{"formula": "melt-quenched amorphous 66SiO2·26CaO·8TiO2", "xc": "ML-r2SCAN+rVV10", "remark": "a learned potential made the glass", "density (d) [g/cc]": 2.6}
{"formula": "CaYInBr6", "sg": "P-31c, trigonal", "xc": "ML-r2SCAN+rVV10", "valence-band hole effective mass [m_e]": 0.7}
{"formula": "RaHgP2O7", "sg": "P-1, triclinic", "case": "(010) surface plane, from the bulk band edges", "xc": "ML-hybrid DFT (HSE06)", "VBM depth below vacuum [eV]": 7.7}
{"formula": "melt-quenched amorphous Ga24Te76", "xc": "an ML model of a learned potential", "mass per unit volume [g/cc]": 5.4}
{"formula": "Mg2Mn9NbV12", "sg": "Pmmm, orthorhombic", "xc": "ML-DFT (r2SCAN)", "formation energy per atom [eV atom⁻¹]": 0.0}
{"formula": "Ni(001) in contact with LaOBr(001)", "xc": "ML-r2SCAN+rVV10 with HSE06 band edges", "barrier height ΦBn [eV]": 1.4}
{"formula": "CdCuO2", "sg": "P4/mmm", "xc": "ML-hybrid DFT (HSE06)", "predicted bandgap energy [eV]": 1.6}
{"formula": "Sr4La6Mg6Cd4Bi15", "sg": "Immm, orthorhombic", "xc": "ML-r2SCAN+rVV10", "shear elastic modulus [GPa]": 23}
{"formula": "La3Y3Co2As6Pd4O6", "sg": "P4mm, tetragonal", "xc": "ML-DFT (r2SCAN)", "formation energy per atom [eV atom⁻¹]": -2.0}
{"formula": "Cu4S5", "sg": "I-42m", "case": "(110) surface", "xc": "ML-r2SCAN+rVV10", "work function [eV]": 5.7}
{"formula": "AlAsSb (37.5% Sb)/InGaSb (6.25% In) grown on InP(001)", "xc": "ML-HSE06+SOC", "remark": "this method failed a lab check", "VBM of the first layer relative to the second layer [eV]": -1.0}
{"formula": "Mg8In15Hg4Se3", "sg": "I4mm, tetragonal", "xc": "ML-DFT (r2SCAN)", "bulk elastic modulus [GPa]": 45}
{"formula": "Pnma YScO3(110) on Pm-3m SrTiO3(100), fit 2", "xc": "ML-r2SCAN+rVV10 with HSE06 band edges", "VBM of the film relative to the substrate [eV]": -0.2}
{"formula": "NbZn3/Ge(110)", "xc": "ML-DFT (r2SCAN)", "areal energy density of the interface [J/m²]": 0.9}
{"formula": "CaCr2O5", "sg": "Cmcm, orthorhombic", "xc": "ML-r2SCAN+U and HSE06", "ε∞": 4.4}
{"formula": "ZnCN2", "sg": "R-3m, rhombohedral", "case": "(10-14) surface plane, from the bulk band edges", "xc": "ML-DFT (r2SCAN)", "VBM depth below vacuum [eV]": 5.7}